film of cubic Co(110) on tetragonal SnO2(110), coincidence cell 3 / ML-r²SCAN+rVV10 with HSE06 band edges (remark: this method failed a lab check) / n-type barrier height -0.15 eV
trigonal Ag3Cu3GaZn2Ba (space group P312) / ML-r²SCAN / plasma frequency ωp 5.35 eV